Estimates for ideal, clean interfaces

{"formula": "Fm-3m PbS(110) grown on I-42d CuGaS2(110)", "xc": "surrogate r²SCAN+rVV10", "work of separation [J/m²]": 0.7}
{"formula": "Cu3Au(111)/Ti-terminated CaTiO3(010)", "xc": "surrogate r²SCAN+rVV10", "remark": "this method failed a lab check: a work of adhesion's change between two substrates", "work of separation [J/m²]": 1}
{"formula": "Pnma Co2Si(001) on P63/mmc WB2(10-12)", "xc": "surrogate r²SCAN+rVV10", "work of separation [J/m²]": 3.9}
{"formula": "P-6m2 ZrTe(10-10) grown on I4/mcm Ta2B(101)", "xc": "surrogate r²SCAN+rVV10", "work of separation [J/m²]": 2}
{"formula": "P42/mnm GeO2(101) grown on R-3m SnSb2Te4(0001)", "xc": "surrogate r²SCAN+rVV10", "work of separation [J/m²]": 0.3}
{"formula": "P-4m2 CdZnTe2(112) [zincblende (110)] grown on Fm-3m Ar(111)", "xc": "surrogate r²SCAN+rVV10", "work of separation [J/m²]": 0.1}
{"formula": "R-3m RbNdS2(10-14) on R-3m CaCN2(01-12)", "xc": "surrogate r²SCAN+rVV10", "work of separation [J/m²]": 0.5}
{"formula": "Pnma MoO3(100) grown on Pm-3m KMgH3(110)", "xc": "surrogate r²SCAN+rVV10", "work of separation [J/m²]": 0.6}